Compound  Space group  Functional  net magnetic moment μ [μB/atom]
Hf7Ta4Nb4SnC16  P-1, #2  ML-DFT (r2SCAN)  0.00
AlGaGe2BiAs  R3m  ML-HSEsol  0.00
barium indium tantalum nitride Ba2InTaN4  Pm, #6  ML-r2SCAN+rVV10  0.00
Cu3Ga  Cmcm  ML-DFT (r2SCAN)  0.00
TlMo3Tc3Te6S2  R3, #146  ML-r2SCAN+rVV10  0.00
Sc3CBi  Pm-3m, #221  ML-DFT (r2SCAN)  0.00
Sr7CaZr2SiB6O23  R-3, #148  ML-hybrid DFT (HSE06)  0.00
Li3Pt2Sn3  R3m  ML-DFT (r2SCAN)  0.00
Hf2Rh5Sn  Pbam  ML-DFT (r2SCAN)  0.00
intermetallic AlInGa3Ag3  P-4m2, #115  ML-DFT (r2SCAN)  0.00
Zr6Te2Se  C2/m, #12  ML-r2SCAN+rVV10  0.00
CdZn3S4  P-43m  ML-HSE06+D3  0.00
Ti4Be2Ge5  P-3m1  ML-DFT (r2SCAN)  0.00
uranium yttrium carbide UYC2  R-3m, #166  ML-DFT (r2SCAN)  0.00
Be3TcAg2Sn2Au15  I-4m2  ML-DFT (r2SCAN)  0.00
intermetallic VNi4Pt3  P4/mmm, #123  ML-DFT (r2SCAN)  0.01